{"formula": "orthorhombic AcPr₃CuSb₂Te₂S₄", "sg": "Imma, no. 74", "xc": "ML-r²SCAN", "shear modulus [GPa]": 31.9}